ML estimates (not calculations):

Q: What does ML-r2SCAN give for hexagonal HoPtAu (10-10) in P-62m, no. 189?
A: The surface energy per unit area is 1.32 J m⁻².

Task: estimate the ML-r2SCAN result for tetragonal NbCoIrZn (0 0 1) in I-4m2, no. 119.
Answer: surface energy per unit area 2.56 J m⁻²

Q: What does ML-r2SCAN give for tetragonal NiGa2VS2F3 (1 0 0) in P-4, no. 81?
A: The surface energy per unit area is 0.34 J m⁻².

Task: estimate the ML-r2SCAN result for tetragonal CuAlSn4Ge (1 0 0) in I-4m2, no. 119.
Answer: surface energy per unit area 0.71 J m⁻²

Task: estimate the ML-PBEsol result for the (100) surface of CsBa7(O2)8 in I4mm.
Answer: surface energy per unit area 0.31 J m⁻²

Task: estimate the ML-r2SCAN result for trigonal Tl4Nb2O7 (10-10) in P-3m1, no. 164.
Answer: surface energy per unit area 0.21 J m⁻²

Task: estimate the ML-r2SCAN result for hexagonal Ca3Rh2I12 (10-11) in P622, no. 177.
Answer: surface energy per unit area 0.15 J m⁻²

Task: estimate the ML-r2SCAN result for orthorhombic SrLaRh2O6 (1 1 0) in Imm2, no. 44.
Answer: surface energy per unit area 1.34 J m⁻²

Task: estimate the ML-r2SCAN result for tetragonal YNa2O4 (0 0 1) in I41/a, no. 88.
Answer: surface energy per unit area 0.58 J m⁻²

Task: estimate the ML-r2SCAN result for the (113) surface of Ni6VGe in P4/mmm.
Answer: surface energy per unit area 2.27 J m⁻²

Task: estimate the ML-r2SCAN+rVV10 result for monoclinic Cs2BeSiTe4 (1 0 -1) in C2, no. 5.
Answer: surface energy per unit area 0.20 J m⁻²

Q: What does ML-r2SCAN+rVV10 give for the (110) surface of Cu2Pa2O7 in Fd-3m?
A: The surface energy per unit area is 1.21 J m⁻².